However they are worded, all statements below give machine-learned estimates of the named method's results, not calculations or measurements. Some random noise has been added.

ML-predicted DFT (r2SCAN) predicts the interfacial work of separation for the interface between Ti (0001) and bismite-structured Bi₂O₃ (-101) containing 1.3e15 atoms/cm² of B (remark: not checked against measurements) to be about 2.55 J/m².
In the case of an interface holding 11.8 Mg atoms per square nanometre between Ta (110) and HfO₂ (001) (tetragonal zirconia type) (remark: this method failed a lab check: a work of adhesion's change between two substrates), the relaxed work of separation from ML-predicted r²SCAN+rVV10 is about 1.5 J/m².
Turning to an overlayer of Al (001) on rock salt-structured MgO (001) with Si at an areal density of 5.1 nm^-2 at the buried interface (remark: not checked against measurements), the ML-predicted DFT (r2SCAN) interfacial work of separation amounts to 0.13 J/m².
For CoAl (110) on ZrO₂ (-111) (baddeleyite type) with Al at a dose of 1.3e15 cm^-2 trapped beneath the film (remark: this method failed a lab check: a work of adhesion's change between two substrates), the work of separation expected from ML-predicted r²SCAN+rVV10 is 1.3 J/m².
The relaxed adhesion energy (work per area to split the interface, minimized over which surface keeps the impurity) that ML-predicted r²SCAN+rVV10 assigns to In (101) on Sr-ended cubic perovskite-structured SrVO₃ (001) with S at 1.12 monolayer coverage where the two meet (remark: this method has passed no lab check, and failed one on pairs that react) is 1.1 J/m².
ML-predicted r²SCAN+rVV10 | TiO₂ (110) (rutile type) coated with Al (001), with a sheet density of 1.4e15 O atoms per cm² at the boundary (remark: this method failed a lab check: a work of adhesion's change between two substrates) | interfacial work of separation | 2.4 J/m²
Modelling the Rh (001)/monazite-structured LaPO₄ (010) interface with a sheet density of 3.5e14 N atoms per cm² (remark: not checked against measurements) with ML-predicted DFT (r2SCAN), one finds that the film-substrate work of separation (including relaxation, with the impurity remaining on the surface where it is more stable) is 0.4 J/m².
For the Pt (001)/zircon-structured ZrSiO₄ (100) boundary decorated with 1.1e15 atoms/cm² of Cl (remark: not checked against measurements), ML-predicted DFT (r2SCAN) gives the interfacial work of separation as about 0.0 J/m².
With ML-predicted r²SCAN+rVV10, the work of adhesion (energy per area to part the interface into relaxed surfaces, leaving the impurity where the energy is lower) for SrO-ended cubic perovskite-structured SrTiO₃ (001) coated with NiAl (110), with an amount of B equivalent to 0.12 ML at the boundary (remark: this method failed a lab check: a work of adhesion's change between two substrates) is about 1.73 J/m².
Going by ML-predicted DFT (r2SCAN), the interfacial work of separation (both surfaces relaxed, impurity retained by the one that binds it more strongly) for the Pt₃Sn (111)/rutile-structured MgF₂ (101) stack with Cr at a coverage of 0.19 ML between the layers (remark: not checked against measurements) should be 0.46 J/m².
Question: For an interface holding 5.4e14 atoms/cm² of Mg between Ag (111) and Ta-ended TaN (0001) (ε-TaN type) (remark: not checked against measurements), what is the work of separation (relaxed separated slabs minus the joined interface, per unit area, with the impurity on its preferred side) in ML-predicted DFT (r2SCAN)? Answer: 2.0 J/m².
